Machine-learning estimates, not calculations

4H-SiC, boron on the carbon site paired with a Mn_i interstitial by ML-estimated HSE06 (remark: shallow levels aren't counted) → transition level above valence band (+2/+1) 0.91 eV
HfSiO4 (I41/amd), Sr on Hf's site next to interstitial vanadium (V, which isn't a vacancy) by estimated hybrid DFT (HSE06) (remark: shallow levels aren't counted) → (+2/+1) charge transition level above the VBM 0.16 eV
wurtzite AlN (P63mc), complex of Na occupying one Al site and Ca on the Al sublattice at nearest-neighbour separation by estimated HSE06 (remark: shallow levels aren't counted) → ε(-2/-3) referenced to the valence band edge 2.51 eV
monoclinic HfO2 (P21/c), Sr_Hf-Na_i complex by ML-estimated HSE06 → binding energy (positive if they attract) (Sr_Hf(+1) + Na_i(+1) → Sr_Hf–Na_i(+2)) 0.09 eV
2H-WS2 (P63/mmc), Al_W-Re_W complex by ML-HSE06 (remark: shallow levels aren't counted) → transition level for -1/-2 relative to the VBM 0.59 eV
Hf0.5Zr0.5O2 in hafnia's polar orthorhombic form, with Hf and Zr in alternate (001) planes, complex of a Re atom occupying a Hf site and Sr in place of one Hf atom by estimated HSE06 (remark: shallow levels aren't counted) → -4/-5 ionization level above the VBM 5.35 eV
beta-Ga2O3 (C2/m), Be_i defect and one Cu atom in an interstitial position on neighbouring sites by surrogate HSE06 → binding energy (positive if they attract) (Be_i(+2) + Cu_i(+2) → Be_i–Cu_i(+4)) -1.1 eV
zinc-blende GaP (F-43m), vacant P site adjacent to Re occupying one Ga site by ML-predicted HSE06 → pair binding energy at total charge -3 1.5 eV